Throughout this document, values are a machine-learned model's estimates of what the named functional would produce, not calculations or measurements. Some random noise has been added.

Method: estimated r2SCAN; property: interface segregation energy (referenced to the dopant inside the semiconductor, negative if the best interface site attracts it); structure: H at an interstitial site at the plane of contact between TaGe2 and Si(001) (remark: an idealized interface); value: -0.9 eV.
Note on the Li_Ti substitutional defect with one Sn atom in place of a host Ti atom as its nearest neighbour in rutile TiO2: pair binding energy (neutral charge states, negative if unbound) with estimated HSE06 is about 0.2 eV.
The table lists the estimated HSE06 neutral-state binding energy for the first-neighbour pair formed by substitutional Li on the Ga site and the H_P substitutional defect in zinc-blende GaP as about 2.0 eV.
The overall cluster binding energy (all species neutral, positive when more stable than the fully separated parts) for the Sb2AsV cluster in Si (Fd-3m), according to estimated HSE06, is 5.1 eV.
Note that the estimated HSE06 pairwise binding energy for the nearest-neighbour pair of interstitial Zn and an extra Ti atom between lattice sites in MgO (remark: all defects neutral) is 4.26 eV.
The table lists the estimated r2SCAN best-site segregation energy (interface minus semiconductor interior) for the C_i defect at the interface between ScGe and Ge(111) (remark: an idealized interface) as -2.7 eV.
